Learned estimates of DFT results (not calculations)

Q: What does ML-r2SCAN+U and HSE06 give for Mn(TeO3)2 (space group P21/c)?
A: The static dielectric constant κ is 11.9.